About these data: all values are estimated by a machine-learned model of the named method and are neither calculated nor measured. Some random noise has been added.

Applied to W (110) deposited over an amount of Zr equivalent to 0.64 ML on Fe2P-structured Pd2Si (0001) (remark: this method has passed no lab check, and failed one on pairs that react), ML-predicted r²SCAN+rVV10 gives the interfacial work of separation as 3.9 J/m².
In the case of Ga (010) on ζ-Fe2N-structured W2C (111) with 1.1e15 atoms/cm² of P between them (remark: this method has passed no lab check, and failed one on pairs that react), the film-substrate work of separation (including relaxation, with the impurity remaining on the surface where it is more stable) from ML-predicted r²SCAN+rVV10 is 1.4 J/m².
For W (110)/anti-rutile-structured Ti2N (111) with 8.3e14 atoms/cm² of N between film and substrate (remark: this method has passed no lab check, and failed one on pairs that react), the separation energy per unit area (after relaxation, impurity kept on the side that minimizes the energy) expected from ML-predicted r²SCAN+rVV10 is 3.1 J/m².
For a system consisting of Ag (001)/rutile-structured SnO2 (101) with 10.4 atoms of C per square nanometre between film and substrate (remark: this method failed a lab check: a work of adhesion's change between two substrates), the ML-predicted r²SCAN+rVV10 work of separation is 0.9 J/m².
Evaluating the relaxed adhesion energy (work per area to split the interface, minimized over which surface keeps the impurity) for the RuAl (110)/Hf-terminated orthorhombic perovskite-structured SrHfO3 (101) junction incorporating an amount of Cr equivalent to 0.60 ML (remark: this method failed a lab check: a work of adhesion's change between two substrates) with ML-predicted r²SCAN+rVV10 gives 2.1 J/m².
The impurity-modified work of separation for the Ti (0001)/WC-terminated ζ-Fe2N-structured W2C (110) stack with Mg at a coverage of 0.18 ML between the layers (remark: not checked against measurements), according to ML-predicted DFT (r2SCAN), is 4.6 J/m².
For the CuPd (110)/rutile-structured IrO2 (100) junction incorporating 5.9 O atoms per square nanometre (remark: not checked against measurements), ML-predicted DFT (r2SCAN) gives the relaxed separation energy per unit area as about 1.5 J/m².
Next is ZrO2 (101) (tetragonal zirconia type) coated with Bi (0001), with Cl at 2.57 monolayer coverage at the boundary (remark: not checked against measurements), where ML-predicted DFT (r2SCAN) puts the work of separation (relaxed separated slabs minus the joined interface, per unit area, with the impurity on its preferred side) at 0.1 J/m².
Within ML-predicted DFT (r2SCAN), the work of separation (relaxed separated slabs minus the joined interface, per unit area, with the impurity on its preferred side) for a layer of In (101) on a substrate of MnP-structured NiSi (011) with C at a dose of 5.0e14 cm^-2 sandwiched between them (remark: not checked against measurements) comes to 1.29 J/m².
